Task: estimate the ML-HSE06 result for Cd<sub>4</sub>Mn<sub>8</sub>Po<sub>9</sub>Te<sub>3</sub> (space group C2/c).
Answer: formation energy -0.43 eV/atom

Task: estimate the ML-DD-RSH-CAM result for an arsenic substitutional on sulfur (As<sub>S</sub>) in P<sub>2</sub>S<sub>7</sub> (space group P2<sub>1</sub>/c) (remark: further charges may be stable).
Answer: transition level above valence band (+1/0) 1.21 eV

Q: What does ML-r2SCAN give for TlYbO2 (space group R-3m)?
A: The bulk modulus is 97 GPa.

Task: estimate the ML-r2SCAN+rVV10 result for single-layer ZrSe<sub>2</sub> supported on NbC(100).
Answer: unrelaxed work of separation 0.95 J/m²

Q: What does ML-r2SCAN+rVV10 with HSE06 band edges give for tetragonal NdSF(001) deposited on cubic GaSb(110) (remark: 4f levels left out)?
A: The valence offset (film less substrate) is -2.34 eV.

Task: estimate the ML-r2SCAN result for the Si(111)/YZn<sub>12</sub> interface, with interfacial Mo.
Answer: interface energy 0.83 J/m²

Q: What does ML-r2SCAN+rVV10 give for single-layer Bi<sub>2</sub>Te<sub>3</sub> supported on Nb(100)?
A: The unrelaxed work of separation is 4.19 J/m².

Task: estimate the ML-HSE06 result for strontium lanthanum niobium oxide (Sr<sub>2</sub>LaNbO<sub>6</sub>) (space group C2/m).
Answer: electronic permittivity 4.01

Q: What does ML-r2SCAN+rVV10 with HSE06 band edges give for a fluorine substitutional on sulfur (F<sub>S</sub>) in barium sulfide (BaS<sub>3</sub>) (space group P-42<sub>1</sub>m) (remark: further charges may be stable)?
A: The transition level above valence band (+1/0) is 0.39 eV.

Task: estimate the ML-r2SCAN result for a-W<sub>48</sub>P<sub>33</sub>La<sub>19</sub> (remark: a learned potential made the glass).
Answer: density 10.83 g/cm³

Q: What does ML-DD-RSH-CAM with spin-orbit coupling give for La<sub>9</sub>Ga<sub>3</sub>H<sub>18</sub>C<sub>17</sub>O<sub>22</sub> (space group Cmcm)?
A: The estimated band gap is 5.89 eV.

Task: estimate the ML-r2SCAN on a learned potential's paths result for Tl migration by the vacancy mechanism in TlVO(SO4)2 (space group P212121) (charge: 1, path: the easiest).
Answer: migration barrier 0.89 eV

Q: What does ML-r2SCAN give for CdCr<sub>18</sub>Hg<sub>5</sub>Nb<sub>2</sub>Ti<sub>3</sub>Zn (space group Cm)?
A: The formation energy is 0.13 eV/atom.

Task: estimate the ML-r2SCAN0 result for KPa2O5F (space group P4/mmm).
Answer: electronic permittivity 3.28

Q: What does ML-r2SCAN give for CaZnGe2O6 (space group C2/c)?
A: The electronic permittivity by r2SCAN is 3.46.

Q: What does ML-r2SCAN+rVV10 give for intermetallic CsZnBi (space group Pnma)?
A: The shear modulus is 8.9 GPa.

Task: estimate the ML-HSE06 result for RbBrO3 (space group R3m).
Answer: estimated band gap 5.37 eV

Task: estimate the ML-HSE06 result for Ge<sub>2</sub>InP<sub>9</sub>Sb (space group Pca2<sub>1</sub>).
Answer: estimated band gap 0.06 eV

Q: What does ML-HSE06+SOC give for the SiSn (3.125% Sn)/Hg<sub>0.3125</sub>Zn<sub>0.6875</sub>S<sub>0.75</sub>Te<sub>0.25</sub> heterojunction (substrate: In<sub>0.25</sub>Ga<sub>0.75</sub>As(110)) (remark: this method failed a lab check)?
A: The electron barrier from the first layer into the second is -0.10 eV.

Q: What does ML-r2SCAN give for FMgPdTe (space group P6<sub>3</sub>mc)?
A: The bulk modulus is 70 GPa.

Q: What does ML-r2SCAN+rVV10 give for H<sub>12</sub>N<sub>2</sub>O<sub>18</sub>S<sub>2</sub> (space group C2)?
A: The formation energy is -1.06 eV/atom.

Task: estimate the ML-r2SCAN result for a (110)-oriented intermetallic LaPdBi<sub>2</sub> surface (space group P4/nmm).
Answer: surface energy 0.69 J/m2

Task: estimate the ML-r2SCAN with HSE06 band edges result for the Ga<sub>2</sub>AsSb(001)/Hf<sub>2</sub>Ni interface (remark: this method failed a lab check).
Answer: electron barrier 0.06 eV

Task: estimate the ML-r2SCAN result for Ti in Cu at 800 K.
Answer: free energy of segregation to grain boundaries -0.42 eV